Estimates for ideal, clean interfaces

Crystal & Method & Remark & Result \\
\hline
rhombohedral NiS (10-11) deposited on rhombohedral CaPdF6 (11-20) & surrogate r2SCAN+rVV10 & this method failed a lab check: work of separation & separation work 0.86 J/m² \\
AgMg (110) deposited on rutile-structured GeO2 (101) & surrogate r2SCAN+rVV10 & this method failed a lab check: a work of adhesion's change between two substrates & ideal work of separation (W_sep) 2.67 J/m² \\
hexagonal Sr (0001) deposited on orthorhombic Ag3Sn (001) & surrogate r2SCAN+rVV10 & - & separation work 1.61 J/m² \\
Ni (111) deposited on MoO2 (−101) & surrogate r2SCAN+rVV10 & this method has passed no lab check, and failed one on pairs that react & ideal work of separation (W_sep) 1.81 J/m² \\
TiO2 (110) [P42/mnm] deposited on stannite-type Ag2ZnSnS4 (103) & surrogate r2SCAN+rVV10 & - & separation work 0.4 J/m² \\
MgCu2-type HfMo2 (111) deposited on cubic CdTe (111)B & surrogate r2SCAN+rVV10 & this method failed a lab check: work of separation & separation work 2.6 J/m² \\
MAX-phase V2GaC (0001) deposited on ζ-Fe2N-type V2C (110) & surrogate r2SCAN+rVV10 & - & separation work 4.92 J/m² \\
tetragonal Zr2Si (001) deposited on cubic Ir (111) & surrogate r2SCAN+rVV10 & - & separation work 5.5 J/m² \\